Surrogate-model predictions.

B$_{18}$H$_{10}$F$_2$N$_2$O (space group P$\bar{1}$) was studied in ML-r²SCAN+rVV10 shifted to the HSE06 gap, where its predicted energy difference ΔE (absorption onset minus band gap) equals 0.086 eV.

Within ML-r²SCAN+U shifted to the HSE06 gap, Sr$_3$CaV$_4$Cl$_{16}$O$_4$ (space group R3m) is found to have a predicted energy difference ΔE (absorption onset minus band gap) of 0.086 eV.

Within ML-r²SCAN shifted to the HSE06 gap, Yb$_2$(GeN$_2$)$_3$ (space group R$\bar{3}$c) is found to have a predicted energy difference ΔE (absorption onset minus band gap) of 0.048 eV.

Within ML-r²SCAN+U shifted to the HSE06 gap, MnFe5(AsO4)6 (space group P1) is found to have a predicted energy difference ΔE (absorption onset minus band gap) of 0.175 eV.

Within ML-r²SCAN shifted to the HSE06 gap, RhTl2NaCl6 (space group Fm-3m) is found to have a predicted energy difference ΔE (absorption onset minus band gap) of 0.504 eV.

BaRuO$_4$ (space group I4$_1$/a) was studied in ML-r²SCAN shifted to the HSE06 gap, where its predicted energy difference ΔE (absorption onset minus band gap) equals 0.074 eV.

Within ML-r²SCAN+rVV10 shifted to the HSE06 gap, C$_{10}$H$_{12}$IVO$_3$ (space group P2$_1$) is found to have a predicted energy difference ΔE (absorption onset minus band gap) of 0.026 eV.

Within ML-r²SCAN+rVV10 shifted to the HSE06 gap, Ge$_2$SiTe$_4$ (space group R32) is found to have a predicted energy difference ΔE (absorption onset minus band gap) of 0.273 eV.

Within ML-r²SCAN+U shifted to the HSE06 gap, CoPa$_2$O$_6$ (space group P$\bar{6}$2m) is found to have a predicted energy difference ΔE (absorption onset minus band gap) of 0.211 eV.

Within ML-r²SCAN shifted to the HSE06 gap, Rb$_3$AlF$_6$ (space group P$\bar{4}$2$_1$c) is found to have a predicted energy difference ΔE (absorption onset minus band gap) of 0.389 eV.

Mg4Au6O12Se (space group I-43m) was studied in ML-r²SCAN shifted to the HSE06 gap, where its predicted energy difference ΔE (absorption onset minus band gap) equals 0.176 eV.

HfZrMnCoO$_6$ (space group P2$_1$/m) was studied in ML-r²SCAN shifted to the HSE06 gap, where its predicted energy difference ΔE (absorption onset minus band gap) equals 0.157 eV.